Surrogate-model predictions

1. NaScO2(10-14) [R-3m] covered by LaOF(100) [P4/nmm]: surrogate r²SCAN+rVV10 separation work 0.69 J m-2
2. W(100) [Im-3m] covered by Pd3Sn(100) [Pm-3m]: surrogate r²SCAN+rVV10 separation work 4.67 J m-2
3. VRh3(110) [Pm-3m] covered by RuAl(110) [Pm-3m]: surrogate r²SCAN+rVV10 separation work 4.48 J m-2
4. Mo(110) [Im-3m] covered by RuO2(110) [P4_2/mnm]: surrogate r²SCAN+rVV10 separation work 3.92 J m-2
5. SiO2(100) [P4_12_12] covered by Au(111) [Fm-3m]: surrogate r²SCAN+rVV10 (remark: this method failed a lab check: work of separation) separation work 1.46 J m-2
6. PaAs(100) [Fm-3m] covered by TmIn3(100) [Pm-3m]: surrogate r²SCAN+rVV10 separation work 1.58 J m-2
7. LaInO3(100) [Pnma] covered by HfGeO4(001) [I4_1/a]: surrogate r²SCAN+rVV10 separation work 1.47 J m-2
8. Ce(111) on B-ended MgB2(10−14) (aluminium diboride structure): surrogate r²SCAN+rVV10 (remark: this method has passed no lab check, and failed one on pairs that react) ideal work of separation (W_sep) 2.7 J m-2
9. AgCd2GaS4(100) [Pmn2_1] covered by SmRh(110) [Pm-3m]: surrogate r²SCAN+rVV10 (remark: this method failed a lab check: work of separation) separation work 1.87 J m-2
10. Pm-3m AuZn(111) on Cc Cu2GeS3(010): surrogate r²SCAN+rVV10 (remark: this method failed a lab check: work of separation) separation work 1.32 J m-2
11. GeO2(100) [P4_2/mnm] covered by CuPN2(101) [I-42d]: surrogate r²SCAN+rVV10 separation work 1.19 J m-2
12. R-3m PdCoO2(01-15) on Pa-3 PdAs2(111): surrogate r²SCAN+rVV10 separation work 2.52 J m-2